formula	functional	remark	CBO (second layer − the first layer) [eV]
InxGa1−xP (x = 0.3125)/In0.4375Al0.375Ga0.1875As heterostructure, (001) orientation, at the in-plane lattice constant of InP	ML-HSE06 with spin–orbit coupling	this method failed a lab check	-0.13
AlxGa1−xAs (x = 0.625)/InxAl1−xP (x = 0.5625) heterostructure, (001) orientation, at the in-plane lattice constant of InP	ML-HSE06 with spin–orbit coupling	this method failed a lab check	-0.05
InxGa1−xP (x = 0.3125)/AlP heterostructure, (001) orientation, at the in-plane lattice constant of GaP	ML-HSE06 with spin–orbit coupling	this method failed a lab check	-0.51
AlAs1−xPx (x = 0.4375)/InP heterostructure, (001) orientation, at the in-plane lattice constant of GaAs	ML-HSE06 with spin–orbit coupling	this method failed a lab check	-0.10
AlAs1−xPx (x = 0.1875)/GaAs1−xSbx (x = 0.0625) heterostructure, (001) orientation, at the in-plane lattice constant of GaAs	ML-HSE06 with spin–orbit coupling	this method failed a lab check	-0.04
AlAs0.375P0.625/GaP0.5Sb0.5 on InP(001)	ML-HSE06 with spin–orbit coupling	this method failed a lab check	0.42
In0.3125Al0.5Ga0.1875As/In0.9375Ga0.0625As0.1875P0.8125 heterostructure, (001) orientation, at the in-plane lattice constant of GaAs	ML-HSE06 with spin–orbit coupling	this method failed a lab check	-0.44
GaAs1−xPx (x = 0.125)/Si1−xGex (x = 0.875) heterostructure, (110) orientation, at the in-plane lattice constant of GaAs	ML-HSE06 with spin–orbit coupling	this method failed a lab check	-0.07